Machine-learning estimates, not calculations

Crystal, Theory, Remark, Result
trigonal SiO2 (10-11)/XeF2 (101) interface, estimated r2SCAN+rVV10, -, work of interfacial separation 1.4 J/m2
NbO (100)/ScNi2 (111) interface, estimated r2SCAN+rVV10, -, work of interfacial separation 3.9 J/m2
CdGeAs2 (100)/Ba2SnO4 (001) interface, estimated r2SCAN+rVV10, -, work of interfacial separation 0.8 J/m2
HgCdTe2 (001) [zincblende (100)]/NaI (110) interface, estimated r2SCAN+rVV10, -, work of interfacial separation 0.3 J/m2
TmIn3 (110)/GaBO3 (10-11) interface, estimated r2SCAN+rVV10, this method failed a lab check: work of separation, work of interfacial separation 1.8 J/m2
P4/mmm TaRu(110) on Pmmn Cu3Al(100), estimated r2SCAN+rVV10, -, work of interfacial separation 4.1 J/m2
Cu (110)/CoAl (100) interface, estimated r2SCAN+rVV10, -, work of interfacial separation 4.5 J/m2
MoP (10-10)/Tc (0001) interface, estimated r2SCAN+rVV10, -, work of interfacial separation 4.5 J/m2
Tm2O2S (0001)/KLaO2 (0001) interface, estimated r2SCAN+rVV10, -, work of interfacial separation 0.4 J/m2
LaPd3 (100)/CaS (100) interface, estimated r2SCAN+rVV10, this method failed a lab check: work of separation, work of interfacial separation 1.4 J/m2
YSe (100)/BeO (11-20) interface, estimated r2SCAN+rVV10, this method failed a lab check: work of separation, work of interfacial separation 0.4 J/m2
Nb3Te (111)/Mo (110) interface, estimated r2SCAN+rVV10, -, work of interfacial separation 4 J/m2
Ag(001) on TiSi-ended Ti5Si3(10−11) (Mn5Si3 structure), estimated r2SCAN+rVV10, "this method has passed no lab check, and failed one on pairs that react", work of separation (WoS) 2.3 J/m2
Nb3Au (100)/La2Sn2O7 (100) interface, estimated r2SCAN+rVV10, this method failed a lab check: work of separation, work of interfacial separation 3.6 J/m2
I4/mmm Y2BiO2(001) on Pm-3m SrMnO3(100), estimated r2SCAN+rVV10, this method failed a lab check: work of separation, work of interfacial separation 4.3 J/m2
AlAs (110)/AlInAs2 (001) [zincblende (100)] interface, estimated r2SCAN+rVV10, -, work of interfacial separation 0.8 J/m2
LaNi2 (111)/HfSi2 (010) interface, estimated r2SCAN+rVV10, -, work of interfacial separation 3.2 J/m2
NbSe3 (10-1)/rhombohedral InSe (0001) interface, estimated r2SCAN+rVV10, this method failed a lab check: work of separation, work of interfacial separation 0.2 J/m2
Cu (001)/N-terminated TaN (11−21) (ε-TaN structure), estimated r2SCAN+rVV10, "this method has passed no lab check, and failed one on pairs that react", work of separation (WoS) 2.5 J/m2
P63/mmc Pm(0001) on Fm-3m CoSi2(111), estimated r2SCAN+rVV10, -, work of interfacial separation 4.1 J/m2
Mo3Ge (110)/AlP (110) interface, estimated r2SCAN+rVV10, this method failed a lab check: work of separation, work of interfacial separation 2.8 J/m2
P6/mmm BaAg5(11-21) on Fm-3m KBr(100), estimated r2SCAN+rVV10, this method failed a lab check: work of separation, work of interfacial separation 0.4 J/m2
ZrTe (10-11)/TiSi (210) interface, estimated r2SCAN+rVV10, -, work of interfacial separation 2.2 J/m2
Pm-3m ZrRu(100) on P63/m Nb3S4(11-20), estimated r2SCAN+rVV10, -, work of interfacial separation 2.6 J/m2